The (100) surface of zinc ferrite in Fd-3m was studied in ML-RPBE, where its adsorption energy of C by RPBE equals 3.7 eV. The (101) surface of Ba3In2As4 (barium indium arsenide) in C2/c was studied in an ML model of the study of adsorption in HSE06+D4 (starting from r2SCAN+rVV10's structures), where its adsorption energy of O by HSE06+D4 equals 0.2 eV. The (100) surface of Co2MgGe3 (cobalt magnesium germanide) in C2/m was studied in an ML model of the study of adsorption in HSE06 (starting from r2SCAN's structures), where its adsorption energy of OH by HSE06 equals -0.9 eV. The (110) surface of MgSiP2 in I-42d was studied in ML-RPBE, where its adsorption energy of C by RPBE equals 3.6 eV. Within ML-RPBE, the (111) surface of L12 PtCu3 is found to have an adsorption energy of H by RPBE of -0.3 eV. Within ML-DFT-r2SCAN, the (114) surface of Y5AuGa4 intermetallic in P4/mmm is found to have an adsorption energy of S by r2SCAN of -3.3 eV. Within ML-BEEF-vdW, on RPBE's structures, the (111) surface of Ir2ZnAl intermetallic in P4/mmm is found to have an adsorption energy of COOH by BEEF-vdW of -1.2 eV. The (112) surface of RhAu3 in I4/mmm was studied in ML-RPBE, where its adsorption energy of COOH by RPBE equals -0.6 eV. Within ML-RPBE, the (111) surface of AuPd3 intermetallic in Pm-3m is found to have an adsorption energy of H by RPBE of -0.4 eV. The (001) surface of NaTlBeI4 (sodium thallium beryllium iodide) in P21/m was studied in ML-DFT-r2SCAN, where its adsorption energy of C by r2SCAN equals 4.8 eV. Within an ML model of the study of adsorption in HSE06 (starting from r2SCAN's structures), the (0001) surface of ScMgNiZn3 in P3m1 is found to have an adsorption energy of CO by HSE06 of -1.1 eV. Within an ML model of the study of adsorption in HSE06 (starting from r2SCAN's structures), the (011) surface of LaFe2Ga5 intermetallic in Immm is found to have an adsorption energy of S by HSE06 of -1.9 eV. The (10-12) surface of PaFe3 intermetallic in P63/mmc was studied in ML-RPBE, where its adsorption energy of H by RPBE equals -0.6 eV. The (001) surface of Zr2AuSb3 in P-4m2 was studied in an ML model of the study of adsorption in HSE06+D4 (starting from r2SCAN's structures), where its adsorption energy of COOH by HSE06+D4 equals -0.7 eV. Within ML-RPBE, the (0001) surface of Ti6VAg3Ga6Al12 in R-3 is found to have an adsorption energy of H by RPBE of -0.1 eV. Within ML-RPBE, the (001) surface of Mn12N13 (manganese nitride) in C2/m is found to have an adsorption energy of CO by RPBE of -0.5 eV.